MgAgB (space group P3̄m1) by ML-r2SCAN → λ × ρ0 12.9 ×10⁻¹⁶ Ω m²
Sc₃Ni₂Si₄ (space group Pnma) by ML-r2SCAN → λ × ρ0 30.5 ×10⁻¹⁶ Ω m²
AgAuIn₂ (space group Pmmn) by ML-r2SCAN → λ × ρ0 12.5 ×10⁻¹⁶ Ω m²
Ba₃ScAg₄ (space group P4/mmm) by ML-r2SCAN → λ × ρ0 15.9 ×10⁻¹⁶ Ω m²
Li2PdAu4Al3 (space group P-4m2) by ML-r2SCAN → λ × ρ0 11.7 ×10⁻¹⁶ Ω m²
Ti5Mo2As20Ir3 (space group P6/mmm) by ML-r2SCAN → λ × ρ0 51.5 ×10⁻¹⁶ Ω m²
HfInGeAu₉ (space group C2/m) by ML-r2SCAN → λ × ρ0 18.5 ×10⁻¹⁶ Ω m²
CaCoIrB2 (space group I-4m2) by ML-r2SCAN → λ × ρ0 56.5 ×10⁻¹⁶ Ω m²
Y₃Ge₂Se (space group Immm) by ML-r2SCAN → λ × ρ0 21.6 ×10⁻¹⁶ Ω m²
La₇Y₇MgInIr₄ (space group P3̄m1) by ML-r2SCAN → λ × ρ0 30.3 ×10⁻¹⁶ Ω m²
InNiRh₄Pd₂ (space group P4/mmm) by ML-r2SCAN → λ × ρ0 9.9 ×10⁻¹⁶ Ω m²
Zn₃Bi (space group I4/mmm) by ML-r2SCAN → λ × ρ0 9.8 ×10⁻¹⁶ Ω m²
PtInSn (space group F4̄3m) by ML-r2SCAN → λ × ρ0 12.3 ×10⁻¹⁶ Ω m²
Sc4Rh3In (space group P4/mmm) by ML-r2SCAN → λ × ρ0 13.8 ×10⁻¹⁶ Ω m²
K₂InSnO₆ (space group P4/mmm) by ML-r2SCAN → λ × ρ0 33.2 ×10⁻¹⁶ Ω m²
La₅Zn₃Ga₁₀Ni₂ (space group Fmmm) by ML-r2SCAN → λ × ρ0 25.0 ×10⁻¹⁶ Ω m²
ScW₆S₈ (space group Pna2₁) by ML-r2SCAN → λ × ρ0 69 ×10⁻¹⁶ Ω m²
Au₁₄InBe (space group P3) by ML-r2SCAN → λ × ρ0 11.7 ×10⁻¹⁶ Ω m²
Ca3La2CoNi3Hg2 (space group P4/mmm) by ML-r2SCAN → λ × ρ0 24.7 ×10⁻¹⁶ Ω m²
Au₃Sn₂Si (space group C2/c) by ML-r2SCAN → λ × ρ0 19.9 ×10⁻¹⁶ Ω m²
Hf₃Zr₉SnSb₉Pt₅ (space group P6₃/m) by ML-r2SCAN → λ × ρ0 36.8 ×10⁻¹⁶ Ω m²
Fr₂Cs₂CuO₂ (space group C2/m) by ML-r2SCAN+rVV10 → λ × ρ0 93 ×10⁻¹⁶ Ω m²
La₂CoIrSn₄ (space group Amm2) by ML-r2SCAN → λ × ρ0 35.2 ×10⁻¹⁶ Ω m²
Y₅Ta₆AlZn₃Ga₁₆ (space group C2/c) by ML-r2SCAN → λ × ρ0 31.9 ×10⁻¹⁶ Ω m²
LaMn7Al2Sn2Ge2 (space group Cmmm) by ML-r2SCAN → λ × ρ0 26.7 ×10⁻¹⁶ Ω m²
Nb₄C₂SbGa (space group P6̄m2) by ML-r2SCAN → λ × ρ0 15.2 ×10⁻¹⁶ Ω m²
MgRuSn₂ (space group Cmcm) by ML-r2SCAN → λ × ρ0 33.2 ×10⁻¹⁶ Ω m²
Zn₃Cr (space group P4/mmm) by ML-r2SCAN → λ × ρ0 16.0 ×10⁻¹⁶ Ω m²
Y₃PtGe₃ (space group C2/m) by ML-r2SCAN → λ × ρ0 30.7 ×10⁻¹⁶ Ω m²
InSnSe (space group R-3m) by ML-r2SCAN+rVV10 → λ × ρ0 180 ×10⁻¹⁶ Ω m²
Ti₃BBi (space group Cmcm) by ML-r2SCAN → λ × ρ0 18.1 ×10⁻¹⁶ Ω m²
Ca₂Rh₃Ir (space group R3̄m) by ML-r2SCAN → λ × ρ0 11.2 ×10⁻¹⁶ Ω m²